Estimates for ideal, clean interfaces

Formula, Functional, Remark, Ideal work of separation [J m⁻²]
cubic NaBr (110) covered by tetragonal ZnSnP2 (110), ML-predicted r2SCAN+rVV10, -, 0.64
Pnnm FeAs2(101) on I4mm Pb2ZrTiO6(110) [perovskite (100)], ML-predicted r2SCAN+rVV10, -, 1.15
hexagonal Er (0001) covered by hexagonal Hf (10-11), ML-predicted r2SCAN+rVV10, -, 2.96
Fm-3m BaF2(111) on F-43m ZnS(111)B, ML-predicted r2SCAN+rVV10, -, 0.54
P6/mmm TaB2(10-12) on Pm-3m Cu3Au(110), ML-predicted r2SCAN+rVV10, -, 3.69
Pm-3m NdCd(111) on Fm-3m AcH2(111), ML-predicted r2SCAN+rVV10, -, 1.45
Ca (001) in contact with OsO2 (110), ML-predicted r2SCAN+rVV10, "this method has passed no lab check, and failed one on pairs that react", 3.31
tetragonal SnO2 (100) covered by cubic YB6 (110), ML-predicted r2SCAN+rVV10, this method failed a lab check: work of separation, 2.3